Neural-network predictions for possibly hypothetical materials.

| Crystal | Symmetry | Method | Elastic constant (C13) [GPa] |
|---|---|---|---|
| Sr2IrLa8 | P4/mmm | ML-r2SCAN | 13 |
| SrGa2H2 | P-3m1 | ML-r2SCAN | 17 |
| MgCuGa4 | Cmcm | ML-r2SCAN | 61 |
| Mg8ZnFeSb2Pd6 | Cmmm | ML-r2SCAN | 74 |
| Sc2CrRhGa4 | Amm2 | ML-r2SCAN | 63 |
| Sc2SnSb | Cmcm | ML-r2SCAN | 55 |
| BaAgSbSe3 | P-6c2 | ML-r2SCAN+rVV10 | 29 |
| Li2ScZn4 | I4/mmm | ML-r2SCAN | 35 |
| Sn2SeTe | Pmn21 | ML-r2SCAN+rVV10 | 18 |
| Sr3Mg2Ag2As4 | P-3m1 | ML-r2SCAN | 26 |
| SrCaZr4Au4 | I4/m | ML-r2SCAN | 65 |
| strontium monoselenide | P6_3mc | ML-r2SCAN+rVV10 | 26 |